CsKGa$_{2}$TaO$_{5}$(SbO$_{4}$) in P2$_{1}$
functional: ML-r²SCAN
r2SCAN-calculated ε$_{inf}$: 3.03

amorphous In73Sn17Sb10 oxide
functional: ML-r2SCAN+rVV10
remark: a learned potential made the glass
energy of formation ΔE$_{f}$: -1.77 eV/atom